| compound | symmetry | functional | remark | result |
|---|---|---|---|---|
| amorphous Si0.58La0.39Mg0.03O1.775 | - | ML-r2SCAN with HSE06's shift | a learned potential made the glass; this method failed a lab check | predicted Tauc gap 6.4 eV |
| amorphous Si0.72Mg0.19Ti0.09O1.81 | - | ML-r2SCAN | a learned potential made the glass | static dielectric constant 5.6 |
| rhombohedral yttrium hydride oxide (YHO) | R-3m, #166 | ML-r2SCAN | - | electronic permittivity by r2SCAN 4.4 |
| monoclinic C8H7CuF3N4O4S | Cc, #9 | ML-HSE06 | - | predicted band gap 3.9 eV |